Estimates, from a fitted model

Columns: ML-estimated volume per atom [Å³]; ML-estimated enthalpy of formation [eV/atom]; ML-estimated tensile modulus [GPa]
Ag1 Bi1 O3 S1, 15.45 -1.04 62
MnH12C4Br4N2F4, 13.16 -0.80 14.3
KH5C6O6I2, 14.00 -0.67 16.1
Cu1 Eu1 O8 S2, 12.53 -1.94 75
Ca2 Ga1 H1 N2, 14.45 -0.88 113
Hf3 P1 Se11, 25.5 -0.94 39.4
Ca1 Cl2 Ge6 H6 N2 O1, 16.18 -0.60 36.4
Li1 Pd1 Si2, 14.59 -0.43 130
Cu1 F6 Ge1 [R-3, #148], 12.19 -2.39 58
Dy2Ni3B6, 10.63 -0.61 285
AsCl6NO2, 23.4 -0.47 12.3
Be1 S5 Sr1 Y2, 21.0 -2.13 92
Ca2 La2 O9 Si2, 13.30 -3.59 149
Ge2 Mo1 Na1 O7 [P4/mbm, #127], 13.14 -1.96 87
Be2 O7 Pr2 Si1, 11.43 -3.48 196
Ge1 Ti1, 16.14 -0.68 196